Rough figures, taken from calculations and perturbed at random

- monoclinic Ga2O3, Hf occupying one Ga site and S substituting for O side by side: approximate HSE06 (remark: Hf_Ga–S_O(+5) may not be converged; the host may rearrange around Hf_Ga–S_O(+5); S_O(+4) may not be converged; the host may rearrange around S_O(+4)) binding energy (attraction positive) for Hf_Ga(+1) + S_O(+4) → Hf_Ga–S_O(+5) -1.78 eV
- α-Al2O3, substitutional C on the O site and substitutional Ge on the Al site on neighbouring sites: approximate HSE06 (remark: C_O–Ge_Al(+5) may not be converged; C_O(+4) may not be converged) binding energy (positive if they attract) (C_O(+4) + Ge_Al(+1) → C_O–Ge_Al(+5)) -1.34 eV
- m-HfO2, vacancy on the O sublattice in the first coordination shell of Y on the Hf sublattice: approximate HSE06 fixed-charge binding energy (q = +1) 0.85 eV
- diamond (C), As on C's site next to O on C's site: approximate HSE06 (remark: As_C–O_C(-1) is lower with its parts further apart) binding energy (positive if they attract) (Fermi level at the conduction band's bottom) 5.51 eV
- bixbyite In2O3 (Ia-3), N on O's site next to Sn on In's site: approximate HSE06 binding energy of the complex formed via N_O(0) + Sn_In(+1) → N_O–Sn_In(+1) -0.03 eV
- diamond cubic Si (Fd-3m), Sb at a Si site paired with a Si interstitial: approximate HSE06 (remark: the host may rearrange around Sb_Si–Si_i(-1)) charge-conserving binding energy for Sb_Si(+1) + Si_i(-1) + e⁻ → Sb_Si–Si_i(-1) 0.39 eV
- diamond-cubic Ge, As_Ge-As_Ge pair: approximate HSE06 fixed-charge binding energy (q = 0) 0.43 eV
- cubic Y2O3 (Ia-3), O_i interstitial beside germanium replacing an yttrium atom: approximate HSE06 binding energy (attraction positive) for Ge_Y(+1) + O_i(+1) → Ge_Y–O_i(+2) 0.29 eV
- zinc-blende CdTe (F-43m), P-on-Te substitution with the Na-on-Cd substitution as its nearest neighbour: approximate HSE06 (remark: the host may rearrange around Na_Cd–P_Te(+2); the host may rearrange around P_Te(+1)) binding energy of the pair in charge state +2 0.79 eV
- zircon, ZrSiO4, N_O-N_O pair: approximate HSE06 (remark: the host may rearrange around N_O–N_O(+3)) association energy for N_O(+1) + N_O(+2) → N_O–N_O(+3) 3.75 eV
- c-BN, Mg_B-H_i pair: approximate HSE06 binding energy of the pair in charge state -2 -0.15 eV
- wurtzite AlN, nearest-neighbour configuration of a single Y atom replacing Al and Hf occupying one Al site: approximate HSE06 binding energy, neutral complex from neutral partners 0.78 eV
- β-Si3N4, C_Si-O_i pair: approximate HSE06 (remark: C_Si–O_i(-4) can rearrange into a lower defect; some electrons of C_Si–O_i(-4) may be the host's own; C_Si–O_i(-4) may not be converged; C_Si–O_i can rearrange into a lower defect; the host may rearrange around O_i(-2)) pair binding energy at total charge -4 -0.87 eV
- bulk 2H-MoS2, complex of a N atom occupying a S site and a Mo vacancy: approximate HSE06 (remark: N_S–v_Mo can rearrange into a lower defect) stabilization energy of the pair in N_S(0) + v_Mo(0) → N_S–v_Mo(0) 0.42 eV
- α-quartz GeO2 (P3121), nearest-neighbour configuration of N substituting for O and the O monovacancy: approximate HSE06 (remark: N_O–v_O(0) has rearranged away from the named sites) binding energy (positive if they attract) (between neutral defects) 1.18 eV
- quartz (SiO2) (P3221), Mg occupying one Si site in the first coordination shell of C at a site normally held by Si: approximate HSE06 (remark: C_Si–Mg_Si can rearrange into a lower defect; some electrons of C_Si(-2) may be the host's own; the host may rearrange around C_Si(-2)) binding energy (positive if they attract) (Fermi level at the conduction band's bottom) 0.76 eV
- rock-salt MgO, single Li atom replacing Mg immediately neighbouring an empty Mg lattice site: approximate HSE06 pair binding energy (Li_Mg(-1) + v_Mg(-2) → Li_Mg–v_Mg(-3)) -0.51 eV
- wurtzite GaN, Fe atom occupying a Ga site paired with an extra, interstitial F atom: approximate HSE06 (remark: Fe_Ga–F_i can rearrange into a lower defect; F_i can rearrange into a lower defect) pair binding energy at total charge -1 -0.06 eV
- CuAu-I ordered InGaAs2, vacancy on the As sublattice and the S-on-As substitution on neighbouring sites, an ordered alloy: approximate HSE06 charge-neutral pair binding energy -0.45 eV
- zinc-blende SiGe (F-43m), complex of C at a site normally held by Si and the F interstitial at nearest-neighbour separation, an ordered alloy: approximate HSE06 (remark: C_Si–F_i(+1) can rearrange into a lower defect; C_Si(0) can rearrange into a lower defect; F_i(+1) can rearrange into a lower defect; F_i can rearrange into a lower defect) binding energy evaluated at the valence band's top 0.47 eV
- InGaZnO4 (P2/m), N at a site normally held by O adjacent to one N atom in place of a host O atom, an ordered alloy: approximate HSE06 (remark: the host may rearrange around N_O(+2)) binding energy (positive if they attract) (N_O(0) + N_O(+2) → N_O–N_O(+2)) 2.13 eV
- 4H-SiC, B substituting for Si in the first coordination shell of substitutional Cl on the C site: approximate HSE06 binding energy (positive if they attract) (B_Si(-1) + Cl_C(+2) → B_Si–Cl_C(+1)) 2.79 eV
- HfZrO4 (Pc), N at a site normally held by O paired with Al on the Hf sublattice at nearest-neighbour distance, an ordered alloy: approximate HSE06 reaction energy gain for Al_Hf(-1) + N_O(-1) → Al_Hf–N_O(-2) -0.26 eV
- GaSb-I, Si on the Sb sublattice adjacent to Si on the Sb sublattice: approximate HSE06 binding energy (positive if they attract) (Si_Sb(-1) + Si_Sb(-1) → Si_Sb–Si_Sb(-2)) -0.21 eV
- wurtzite ZnO (P63mc), one Ag atom in place of a host Zn atom paired with an extra Li atom between lattice sites at nearest-neighbour distance: approximate HSE06 binding energy of the pair in charge state 0 1.05 eV
- cuprite Cu2O, single Cl atom replacing O next to substitutional Cl on the O site: approximate HSE06 equilibrium binding energy at the valence band's top -0.26 eV
- wurtzite BeO (P63mc), B occupying one Be site adjacent to the F-on-O substitution: approximate HSE06 (remark: B_Be–F_O(-4) can rearrange into a lower defect; B_Be–F_O(-4) may not be converged; B_Be–F_O can rearrange into a lower defect) energy gain upon B_Be(-3) + F_O(-1) → B_Be–F_O(-4) 2.03 eV
- rutile SnO2, nearest-neighbor pair of tantalum in place of one tin atom and gallium substituting for tin: approximate HSE06 charge-neutral pair binding energy 2.62 eV
- zinc-blende GaAs, S_As-H_i pair: approximate HSE06 binding energy (positive if they attract) (between neutral defects) 1.62 eV